# Learned estimates of DFT results for materials that may not exist (not first-principles results)

compound & space group & theory & elastic stiffness C33 [GPa] \\
\hline
TiAgNi & Cmcm & ML-r2SCAN & 229 \\
Ni$_{2}$VO$_{3}$(AsO$_{4}$) & Cm & ML-r²SCAN+U and HSE06 & 212 \\
SrLaGe2 & Pmc21 & ML-r2SCAN & 99 \\
Mg$_{3}$NbRh$_{4}$ & R$\bar{3}$ & ML-r2SCAN & 244 \\
YZrPd$_{4}$Al$_{2}$ & Pm & ML-r2SCAN & 181 \\
ZnSc2Os & Imm2 & ML-r2SCAN & 177 \\
Pd2(NbO4)3 & R-3c & ML-r²SCAN+U & 132 \\
La2AlGe3 & Pmm2 & ML-r2SCAN & 116 \\
Gd2FeGe4 & P-421m & ML-r2SCAN & 132 \\
YHf$_{2}$Sc$_{2}$TaN$_{6}$ & P1 & ML-r2SCAN & 456 \\
Ba$_{2}$LaHfAs$_{3}$C$_{16}$ & P6$_{3}$/mmc & ML-r2SCAN & 128 \\
MgMn$_{2}$(PO$_{4}$)$_{2}$ & P2$_{1}$/c & ML-r²SCAN+U & 132 \\
FeCoAu$_{2}$ & I4/mmm & ML-r2SCAN & 208 \\
LuTi4P2 & P42/mnm & ML-r2SCAN & 236 \\
BaPd2GaIn & P4/nmm & ML-r2SCAN & 85 \\
Ag$_{3}$SbSe$_{2}$S$_{2}$ & C2 & ML-r²SCAN+rVV10 & 64 \\
Ca$_{3}$Sc$_{2}$P$_{4}$ & C2/m & ML-r2SCAN & 89 \\
NbWSi$_{4}$ & P4/mmm & ML-r2SCAN & 461 \\
Fe2MnN3 & P-1 & ML-r2SCAN & 248 \\
hexagonal K$_{2}$MnF$_{6}$ & - & ML-r²SCAN+U & 50 \\
SnSb$_{11}$ & Cm & ML-r²SCAN+rVV10 & 50 \\
S$_{12}$H$_{11}$N$_{3}$ & P2$_{1}$ & ML-r²SCAN+rVV10 & 16 \\
Ni$_{2}$Co$_{4}$O$_{9}$ & Cc & ML-r²SCAN+U & 328 \\
Sc2ZrIrAg2Al3 & Amm2 & ML-r2SCAN & 168 \\
V4ZnCo2Si2Pt7 & P4/n & ML-r2SCAN & 316 \\
FeAg$_{2}$ & Cmcm & ML-r2SCAN & 167 \\
BaScO(AsO$_{4}$) & C2/c & ML-r2SCAN & 187 \\
Sc$_{3}$BiTe$_{2}$ & Immm & ML-r²SCAN+rVV10 & 119 \\
Sc2V & I4/mmm & ML-r2SCAN & 90 \\
Ba$_{16}$In$_{39}$Ni$_{14}$ & Immm & ML-r2SCAN & 77 \\
Sc$_{2}$PtGe & P2$_{1}$/m & ML-r2SCAN & 151 \\
LaY$_{4}$In$_{5}$ & P4/mmm & ML-r2SCAN & 75 \\